## Ge(SO3)2 in P2_1/c, #14, B_Ge, under the most favorable growth conditions for the defect
ML-r2SCAN with HSE06 band edges results
remark: further charges may be stable
energy of defect formation with the Fermi level at the gap centre: 1.77 eV

## GeSi3 in P-4m2, #115, H_i
an ML model of the study of a defect (r2SCAN, against HSE06's band edges) results
remark: further charges may be stable
E_f(defect) at EF = (EV + EC)/2 for the most favorable chemical potentials: 2.12 eV

## Ca2SnO4 in P4_2/ncm, #138, H_i
an ML model of the study of a defect (r2SCAN, against HSE06's band edges) results
remark: further charges may be stable
E_f(defect) at EF = (EV + EC)/2 for the most favorable chemical potentials: 0.41 eV

## Sr3Ga2O6 in I4/mmm, #139, La_Sr, under the most favorable growth conditions for the defect
ML-r2SCAN with HSE06 band edges results
remark: further charges may be stable
energy of defect formation with the Fermi level at the gap centre: -1.28 eV

## WMoO6 in Amm2, #38, Nb_Mo
an ML model of the study of a defect (r2SCAN, against HSE06's band edges) results
remark: further charges may be stable
E_f(defect) at EF = (EV + EC)/2 for the most favorable chemical potentials: 1.94 eV

## Te in P3_121, #152, O_Te, under the most favorable growth conditions for the defect
ML-r2SCAN+rVV10 with HSE06 band edges results
remark: further charges may be stable
energy of defect formation with the Fermi level at the gap centre: 1.41 eV

## Sr2Zn2As3 in C2/m, O on As's site, in the growth that favours it most
ML-r2SCAN with HSE06 band edges results
remark: further charges may be stable
energy of defect formation with the Fermi level at the gap centre: 2.00 eV

## Be3ZnPo4 in Pmn2_1, #31, H_i
an ML model of the study of a defect (r2SCAN, against HSE06's band edges) results
remark: further charges may be stable
E_f(defect) at EF = (EV + EC)/2 for the most favorable chemical potentials: 1.12 eV